Machine-learning estimates, not calculations

ML-predicted r²SCAN run on zincblende aluminium arsenide, Al-vacancy-assisted migration of Al-site Si, charge state -2 finished: migration barrier = 2.39 eV
surrogate HSE run on wurtzite beryllium monoxide, Pt(i) diffusion, charge state +2 finished: migration barrier = 1.68 eV
ML-r²SCAN run on Cu2O in Pn-3m, K migration by the interstitial mechanism, cuprite, charge +1 finished: migration barrier = 0.24 eV
ML-estimated r²SCAN run on Ge in Fd-3m, Na migration by the vacancy mechanism, diamond-cubic, on Ge's site, paired with a vacancy of Ge, charge +1 finished: migration barrier = 1.42 eV
ML-predicted r²SCAN run on zincblende boron monoarsenide, B-vacancy-assisted migration of B-site Cd, charge state -4 finished: migration barrier = 3.94 eV
ML-predicted r²SCAN run on HfO2 in P21/c, As migration by the interstitial mechanism, monoclinic, charge +1 finished: migration barrier = 2.59 eV
surrogate r²SCAN run on anatase titanium(IV) oxide, Sn(i) diffusion, charge state 0 finished: migration barrier = 1.04 eV
ML-estimated r²SCAN run on β-gallium sesquioxide, Ga-vacancy-assisted migration of Ga-site Cd, charge state -4 finished: migration barrier = 2.06 eV
estimated r²SCAN run on hexagonal lanthanum sesquioxide, O-vacancy-assisted migration of O-site Te, charge state +2 finished: migration barrier = 2.21 eV
ML-r²SCAN run on monoclinic zirconium(IV) oxide, Ru(i) diffusion, charge state 0 finished: migration barrier = 2.53 eV
ML-predicted HSE run on 3C-carborundum, N(i) diffusion, charge state -1 finished: migration barrier = 2.21 eV
ML-estimated r²SCAN run on rutile tin(IV) oxide, N(i) diffusion, charge state -1 finished: migration barrier = 1.43 eV
surrogate r²SCAN run on θ-aluminum(III) oxide, Mo(i) diffusion, charge state +3 finished: migration barrier = 1.69 eV
estimated HSE run on diamond-cubic elemental silicon, Si-vacancy-assisted migration of Si-site F, charge state -1 finished: migration barrier = 1.93 eV
surrogate r²SCAN run on wurtzite gallium mononitride, Ga-vacancy-assisted migration of Ga-site Lu, charge state -3 finished: migration barrier = 2.47 eV
surrogate r²SCAN run on rhombohedral yttrium oxide fluoride, S(i) diffusion, charge state -2 finished: migration barrier = 1.7 eV
estimated HSE run on zincblende boron nitride, Ru(i) diffusion, charge state 0 finished: migration barrier = 1.72 eV
ML-HSE run on C in Fd-3m, Ag migration by the interstitial mechanism, diamond-cubic, charge -1 finished: migration barrier = 2.4 eV
ML-estimated r²SCAN run on GeO2 in P42/mnm, W migration by the interstitial mechanism, rutile, charge 0 finished: migration barrier = 1.8 eV
ML-predicted HSE run on ZnO in P63mc, Ru migration by the interstitial mechanism, wurtzite, charge +2 finished: migration barrier = 1.4 eV
estimated r²SCAN run on zincblende indium monophosphide, Se(i) diffusion, charge state 0 finished: migration barrier = 0.94 eV
ML-HSE run on ZnSe in F-43m, Sn migration by the interstitial mechanism, zinc-blende, charge +4 finished: migration barrier = 1.75 eV
ML-r²SCAN run on rocksalt titanium(IV) carbide, C-vacancy-assisted migration of C-site P finished: migration barrier = 4.42 eV
surrogate r²SCAN run on zincblende zinc monosulfide, N(i) diffusion, charge state -3 finished: migration barrier = 1.64 eV